1. Cmcm Ta3N5(110) on R-3 MgTiO3(01-12), fit 2: ML-r2SCAN+rVV10 with HSE06 band edges valence offset (film less substrate) 2.27 eV